{"formula": "NbWCo2 (131) surface", "sg": "C2/m, no. 12", "xc": "ML-r2SCAN meta-GGA", "work function [eV]": 4.62}